| compound | symmetry | functional | result |
|---|---|---|---|
| inverse perovskite Ti3InN(110) on a cubic RbHgF3(110) substrate | - | ML-r2SCAN+rVV10 | interface dipole -1.5 eV |
| ScP | #216 | ML-r²SCAN | transverse sound speed 2.5 km/s |